These calculated values have been blurred a little, so none is exact.

With exchange and correlation described by approximate DFT (r2SCAN), the migration barrier in all three dimensions for interstitial hafnium diffusion in yttrium(III) oxide (Ia$\bar{3}$, #206, bixbyite, q = +2) is 2.10 eV.
Approximate hybrid DFT (HSE06) migration barrier in all three dimensions for diffusion of boron-site beryllium via boron vacancies in boron arsenide (F$\bar{4}$3m, #216, zinc-blende, q = -4) (remark: The guest and the vacancy have formal charges of one sign, so they may repel, and be kept together only by the definition; In r2SCAN a form with the empty site further from the guest, or the host further rearranged, lies up to 0.3 eV below the lowest compact form; The r2SCAN search in 216 sites also met a path whose top is at only about 3.1 eV): 3.80 eV.
For interstitial sodium diffusion in yttrium oxyfluoride (R$\bar{3}$m, #166, rhombohedral, q = +1), the energy barrier for migration within the (0 0 1) plane expected from approximate DFT (r2SCAN) is about 3.34 eV.
Result for interstitial molybdenum diffusion in zirconium orthosilicate (I4$_{1}$/amd, #141, zircon-type, q = +6), approximate hybrid DFT (HSE06) level, migration energy along [0 0 1]: 1.02 eV.
We report the approximate DFT (r2SCAN) migration energy along [0 0 1] for interstitial silver diffusion in stannic oxide (P4$_{2}$/mnm, #136, rutile, q = +1) as 0.1 eV.
Using approximate hybrid DFT (HSE06), we find that the energy barrier for migration within the (0 0 1) plane for interstitial silicon diffusion in tungsten disulphide (P6$_{3}$/mmc, #194, bulk 2H, q = +2) (remark: r2SCAN's barrier changed by -0.11 eV from the smaller supercell to the larger, so it may not be converged in the cell's size) is about 1.45 eV.
